Surrogate-model predictions

Zr-terminated calcium zirconate (010) covered by cobalt aluminide (110); ML-estimated r2SCAN+rVV10 (remark: this method failed a lab check: a work of adhesion's change between two substrates); work of interfacial separation per unit area 1.4 J/m2
cubic gallium antimonide (110)/cuprite cuprous oxide (110) interface; ML-estimated r2SCAN+rVV10; interface separation energy 1.3 J/m2
tetragonal diiron boride (001)/monoclinic Gd₃BiO₃ (001) interface; ML-estimated r2SCAN+rVV10 (remark: this method failed a lab check: work of separation); interface separation energy 1.9 J/m2
orthorhombic ditungsten carbide (010)/trigonal dititanium oxide (011̄1) interface; ML-estimated r2SCAN+rVV10; interface separation energy 4.3 J/m2
P63/mmc MoTe2(0001) on P-31m InSiTe3(0001); ML-estimated r2SCAN+rVV10; interface separation energy 0.3 J/m2
R-3m Bi(0001) on Cmcm Pd3Te2(110); ML-estimated r2SCAN+rVV10; interface separation energy 0.9 J/m2
trigonal titanium disulfide (0001)/orthorhombic barium zinc oxysulfide (110) interface; ML-estimated r2SCAN+rVV10; interface separation energy 0.6 J/m2
hexagonal cadmium (101̄0)/orthorhombic FeAl₆ (001) interface; ML-estimated r2SCAN+rVV10; interface separation energy 1.7 J/m2
cubic tetrairon nitride (110)/hexagonal tungsten carbide (101̄0) interface; ML-estimated r2SCAN+rVV10; interface separation energy 4.9 J/m2
P63/mcm Y5Si3(10-10) on F-43m ZrCoBi(110); ML-estimated r2SCAN+rVV10 (remark: this method failed a lab check: work of separation); interface separation energy 2.4 J/m2
I4/mmm Pt2Si(101) on P63/mmc Tb(10-11); ML-estimated r2SCAN+rVV10; interface separation energy 3.7 J/m2
P-3m1 ZrTe2(0001) on P63/mcm Hf5Ge3(0001); ML-estimated r2SCAN+rVV10; interface separation energy 1.7 J/m2
cubic hafnium nitride (100)/hexagonal SrAs (101̄0) interface; ML-estimated r2SCAN+rVV10 (remark: this method failed a lab check: work of separation); interface separation energy 1.4 J/m2
hexagonal Zr₅Si₃ (101̄0)/D022 NbGa₃ (112) interface; ML-estimated r2SCAN+rVV10; interface separation energy 3.5 J/m2
bcc tungsten (100)/tetragonal dinickel boride (211) interface; ML-estimated r2SCAN+rVV10; interface separation energy 5.7 J/m2
dinickel boride (101) covered by calcium (111); ML-estimated r2SCAN+rVV10 (remark: this method has passed no lab check, and failed one on pairs that react); work of interfacial separation per unit area 2.9 J/m2
cubic tantalum carbide (100)/enargite-type copper selenophosphate (110) interface; ML-estimated r2SCAN+rVV10 (remark: this method failed a lab check: work of separation); interface separation energy 0.7 J/m2
hexagonal tungsten mononitride (101̄0)/cubic calcium selenide (100) interface; ML-estimated r2SCAN+rVV10 (remark: this method failed a lab check: work of separation); interface separation energy 0.6 J/m2
tetragonal Ga₂AsP (100) [zincblende (110)]/cubic zinc sulfide (110) interface; ML-estimated r2SCAN+rVV10; interface separation energy 1.7 J/m2
rhombohedral diyttrium carbide (0001)/cubic dititanium carbide (111) interface; ML-estimated r2SCAN+rVV10; interface separation energy 3.4 J/m2
cubic niobium carbide (100)/rock-salt indium monotelluride (111) interface; ML-estimated r2SCAN+rVV10; interface separation energy 0.9 J/m2
Pm-3m FeCo(110) on Pm-3m Cu3Au(100); ML-estimated r2SCAN+rVV10; interface separation energy 3.6 J/m2
rock-salt nickel oxide (100)/hexagonal SrAs (101̄0) interface; ML-estimated r2SCAN+rVV10; interface separation energy 1 J/m2
CsCl-type LiTl (111)/antifluorite lithium oxide (111) interface; ML-estimated r2SCAN+rVV10 (remark: this method failed a lab check: work of separation); interface separation energy 0.6 J/m2
WC-type zirconium monotelluride (101̄1)/orthorhombic hafnium monosilicide (110) interface; ML-estimated r2SCAN+rVV10; interface separation energy 2.5 J/m2
tetragonal rubidium azide (001)/orthorhombic barium cerate (010) interface; ML-estimated r2SCAN+rVV10; interface separation energy 0.8 J/m2
hexagonal Zr₅Si₃ (101̄0)/C15 YPt₂ (100) interface; ML-estimated r2SCAN+rVV10; interface separation energy 3.4 J/m2
bcc tungsten (110)/rhombohedral gallium oxide (011̄2) interface; ML-estimated r2SCAN+rVV10 (remark: this method failed a lab check: work of separation); interface separation energy 2.7 J/m2
hexagonal beryllium (101̄1)/cubic YIr₂ (111) interface; ML-estimated r2SCAN+rVV10; interface separation energy 3.6 J/m2
Pm-3m LaZn(100) on Pbcn V2C(110); ML-estimated r2SCAN+rVV10; interface separation energy 3.6 J/m2
I41md TaAs(001) on I4/mmm TaNi2(001); ML-estimated r2SCAN+rVV10; interface separation energy 4.3 J/m2
ilmenite-type calcium stannate (101̄4)/cubic zirconium oxysulfide (110) interface; ML-estimated r2SCAN+rVV10; interface separation energy 2 J/m2